Rough figures, taken from calculations and perturbed at random

1. 4H-SiC, arsenic–fluorine complex (As_Si–F_C): approximate hybrid DFT (HSE06) trap level Et − Ev (+2/+1) 1.94 eV